Estimates, from a fitted model

# ML-estimated Debye temperature θ_D [kelvin]; ML-estimated bulk modulus [GPa]; ML-estimated melting point T_m [kelvin]
tetragonal Ba$_{2}$Mn$_{2}$CuP$_{2}$O$_{2}$ (I4/mmm) 305 70 1576
YHfPt 206 117 2023
AgAu$_{2}$Te$_{2}$ 130 51 849
Tl$_{0.6}$Cs$_{0.4}$I 95.3 12.1 722
La(RhSe)$_{2}$ 251 98 1629
boron monoxide 617 43.1 1035
Cd$_{0.25}$Hg$_{0.75}$Te 142 41.6 952
Ca2Cr3As3 (P-6m2) 284 68 1587
Sr2La0.2Y0.8Cu3O6.85 442 119 1664
SmAgGe 306 89 1691
Ce$_{3}$Ga$_{4}$Si$_{6}$ 321 83 1341
SrB$_{3}$Pd 478 124 1805
F5Sb 234 14.2 374
YRu$_{2}$SiC 380 178 2016
La$_{0.98}$FeO$_{2.94}$I$_{0.06}$ 450 164 1993
Ni$_{4}$Sn$_{6.4}$Sb$_{5.6}$ 255 87 965
W$_{5}$GeSi$_{2}$ 387 276 2269
DyV4Ge8 430 126 1557
LiCuBCl$_{2}$O$_{11}$ 313 23.2 529
Mn$_{2}$VSn 347 104 1454
Se$_{0.4}$S$_{0.6}$ 158 10.7 396
Ca$_{4}$Rh$_{3}$O$_{10}$ 456 160 1696
AgSn 187 62 625
SrAl$_{0.7}$Ga$_{0.3}$Ge 278 50 1325
Ba$_{6}$CuTe$_{4}$H$_{2}$O$_{20}$ 321 76 1426
Ho4GaNi2Ge4 321 101 1670
Ti$_{4.968}$Si$_{2.648}$Al$_{0.3136}$Au$_{0.0784}$ 539 136 2163
Cd$_{3}$Co$_{2}$S$_{6}$ 254 65 1241
monoclinic Ni$_{3}$P$_{2}$ (C2/m) 411 176 1359
OLi$_{2}$Sn 324 43.6 1029
CoPSe$_{3}$ 197 34.4 1003
rhombohedral Zn$_{3}$Si$_{9}$B$_{36}$C (R3m) 954 159 1860